Estimates for ideal, clean interfaces

| Crystal | Method | Work of separation [J/m²] |
|---|---|---|
| trigonal CaI2(0001)/tetragonal MgF2(110) interface | surrogate r²SCAN+rVV10 | 0.2 |
| tetragonal CuAl2(110)/B2 VTc(111) interface | surrogate r²SCAN+rVV10 | 4.5 |